According to ML-DFT (r2SCAN), hexagonal YNi$_{2}$Cu$_{3}$ (P6/mmm) has a L* value of 81.0.